# Surrogate-model predictions for real and hypothetical materials

amorphous Si78Sr16Ti6 oxide / ML-HSE06 (remark: a learned potential made the glass) / predicted gap with tail states 4.74 eV
amorphous Si13As4Se83 / ML-r2SCAN with HSE06's shift (remark: a learned potential made the glass; this method failed a lab check) / predicted Tauc gap 1.65 eV
ruthenium(11-20)/monolayer tin monosulfide junction / ML-r2SCAN+rVV10 / unrelaxed work of separation 4.32 J/m²
In0.4375Al0.5625As0.8125Sb0.1875/Hg0.125Zn0.25Cd0.3125Mg0.3125Se on In0.125Ga0.875As(001) / ML-HSE06 + SOC (remark: this method failed a lab check) / hole barrier from the first layer into the second 1.06 eV
CdGeAs2 (Pna21) / ML-r2SCANh / predicted band gap 0.77 eV
AlRb3F6 (No. 225) / ML-r2SCAN / mean electron effective mass 0.51 m_e
Ag2BaSiO4 (No. 121) / ML-r2SCAN / predicted band gap 1.03 eV
amorphous SiO2/HfO2 with an oxide layer of 50% Ac and 50% Nb / ML-r2SCAN (remark: a learned potential made the glass; this method failed a lab check; the HfO2 is largely crystalline) / threshold shift -0.388 V
In3Sn on amorphous HfO2 / ML-r2SCAN (remark: a learned potential made the glass; this method failed a lab check) / effective work function 4.03 eV
Fe4GeO4(TeO3)Br2 (P21/m) / ML-r2SCAN+U+rVV10 and HSE06 / static dielectric constant 10.6
Pt7Lu12B16 (No. 8) / ML-r2SCAN / shear modulus 87 GPa
LaScN2 (I-42d) / ML-HSE06 / predicted band gap 2.83 eV